Machine-learning estimates, not calculations

ML-estimated r2SCAN+rVV10 predicts that RbTbS2(10-14) (R-3m) with an In6S7(001) (P21/m) overlayer has a work of separation W_sep of 0.7 J/m².
ML-estimated r2SCAN+rVV10 predicts that PrBr3(10-10) (P63/m) with an YIr2(111) (Fd-3m) overlayer (remark: this method failed a lab check: work of separation) has a work of separation W_sep of 1.01 J/m².
ML-estimated r2SCAN+rVV10 gives AlSb(100) (F-43m) with a V2B3(010) (Cmcm) overlayer (remark: this method failed a lab check: work of separation) a work of separation W_sep of 2.78 J/m².
ML-estimated r2SCAN+rVV10 predicts that Fm-3m Na2Te(111) on P3121 AlAsO4(0001) has a work of separation W_sep of 0.71 J/m².
ML-estimated r2SCAN+rVV10 gives Pm(0001) (P63/mmc) with a TmMg(100) (Pm-3m) overlayer a work of separation W_sep of 2.04 J/m².
ML-estimated r2SCAN+rVV10 predicts that LiCl(100) (Fm-3m) with a NiSi3P4(102) (I-42m) overlayer has a work of separation W_sep of 0.21 J/m².
ML-estimated r2SCAN+rVV10 predicts that Zr2Ni(211) (I4/mcm) with an In(110) (I4/mmm) overlayer has a work of separation W_sep of 2.61 J/m².
ML-estimated r2SCAN+rVV10 gives FeNi3(111) (Pm-3m) with an Y5Ge3(0001) (P63/mcm) overlayer a work of separation W_sep of 2.98 J/m².
ML-estimated r2SCAN+rVV10 predicts that ZnSe(100) (F-43m) with a BaNbO3(100) (Pm-3m) overlayer (remark: this method failed a lab check: work of separation) has a work of separation W_sep of 1.34 J/m².
ML-estimated r2SCAN+rVV10 predicts that ZrO2(111) (Fm-3m) with a BaAg2(112) (Imma) overlayer (remark: this method failed a lab check: work of separation) has a work of separation W_sep of 1 J/m².
ML-estimated r2SCAN+rVV10 gives NaLuS2(0001) (R-3m) with a ZnS(0001)B (P63mc) overlayer a work of separation W_sep of 0.36 J/m².
ML-estimated r2SCAN+rVV10 predicts that RbTmO2(10-14) (R-3m) with a Nb4AlC3(0001) (P63/mmc) overlayer (remark: this method failed a lab check: work of separation) has a work of separation W_sep of 1.42 J/m².
ML-estimated r2SCAN+rVV10 gives HfMo2(110) (Fd-3m) with an InTe(110) (Fm-3m) overlayer a work of separation W_sep of 2.76 J/m².
ML-estimated r2SCAN+rVV10 gives P21/m V2O5(001) on Immm Li2PdO2(001) a work of separation W_sep of 0.76 J/m².
ML-estimated r2SCAN+rVV10 gives a Co(0001) coating on B-terminated ScB2(0001) (remark: this method has passed no lab check, and failed one on pairs that react) a work of separation W_sep of 5.38 J/m².
ML-estimated r2SCAN+rVV10 predicts that an Ir(111) coating on NbN(001) (remark: this method has passed no lab check, and failed one on pairs that react) has a work of separation W_sep of 3.76 J/m².
ML-estimated r2SCAN+rVV10 predicts that GaAs(100) (F-43m) with an YPt3(100) (Pm-3m) overlayer (remark: this method failed a lab check: work of separation) has a work of separation W_sep of 3.43 J/m².
ML-estimated r2SCAN+rVV10 gives Ir2P(100) (Fm-3m) with a NbGa3(001) (I4/mmm) overlayer a work of separation W_sep of 5.93 J/m².
ML-estimated r2SCAN+rVV10 gives LaAlO3(11-20) (R-3c) with a WB2(0001) (P63/mmc) overlayer (remark: this method failed a lab check: work of separation) a work of separation W_sep of 1.9 J/m².
ML-estimated r2SCAN+rVV10 gives a TiAl(101) coating on BaF2(110) (remark: this method failed a lab check: a work of adhesion's change between two substrates) a work of separation W_sep of 0.63 J/m².
ML-estimated r2SCAN+rVV10 predicts that Fm-3m Co2MnGe(111) on Im-3m Nb(110) has a work of separation W_sep of 4.8 J/m².
ML-estimated r2SCAN+rVV10 gives F-43m BP(110) on Cmce KO(010) a work of separation W_sep of 0.47 J/m².
ML-estimated r2SCAN+rVV10 predicts that Ge2Sb2Te5(0001) (P-3m1) with a Pt(100) (Fm-3m) overlayer (remark: this method failed a lab check: work of separation) has a work of separation W_sep of 1.92 J/m².
ML-estimated r2SCAN+rVV10 predicts that P6/mmm ThNi2(0001) on P42/mnm RuO2(100) has a work of separation W_sep of 4.74 J/m².